These calculated values have been blurred a little, so none is exact.

The binding energy (positive if they attract) (between neutral defects) that approximate HSE06 assigns to the H–vacancy complex (Hᵢ–V_{Be}) in α-beryllium oxide is 7.03 eV.
Approximate HSE06 puts the binding energy (positive if they attract) (between neutral defects) for Ga on In's site next to interstitial H in bixbyite In2O3 (Ia-3) at 0.0 eV.
The approximate HSE06 functional places the binding energy (positive if they attract) (between neutral defects) for the Sc–Fe complex (ScGa–FeGa) in wurtzite gallium nitride at -0.13 eV.
The value we adopt for the approximate HSE06 binding energy (positive if they attract) (between neutral defects) of the F–C complex (Fᵢ–Cᵢ) in silicon-I is about 2.8 eV.
Note that the approximate HSE06 binding energy (positive if they attract) (between neutral defects) for Ge on Ga's site next to S on N's site in wurtzite GaN (P63mc) is -0.89 eV.
The approximate HSE06 value of the binding energy (positive if they attract) (between neutral defects) for the Li–In complex (Liᵢ–In_{Ga}) in wurtzite gallium nitride (#186) is about 0.67 eV.
Evaluating the binding energy (positive if they attract) (between neutral defects) for a vanadium substitutional on Si neighboring a Be substitutional on Si in 4H-silicon carbide with approximate HSE06 gives 1.0 eV.
Here the binding energy (positive if they attract) (between neutral defects) for the Li–La complex (Liᵢ–La_{Hf}) in monoclinic hafnium oxide is given by approximate HSE06 as 5.26 eV.
If approximate HSE06 is used for the Zr–Fe complex (ZrGa–FeGa) in β-gallium oxide (#12), the resulting binding energy (positive if they attract) (between neutral defects) is about 0.99 eV.
At the approximate HSE06 level, the binding energy (positive if they attract) (between neutral defects) for the In–Al complex (InSi–AlSi) in diamond cubic silicon (#227) is 1.37 eV.
The binding energy (positive if they attract) (between neutral defects) that approximate HSE06 assigns to the vacancy–Sn complex (VO–SnHf) in m-hafnium oxide is about 1.72 eV.
The binding energy (positive if they attract) (between neutral defects) that approximate HSE06 assigns to the Si–Si complex (SiY–SiY) in cubic yttrium oxide (#206) (remark: the host may rearrange around Si_Y–Si_Y(0)) is about 1.7 eV.
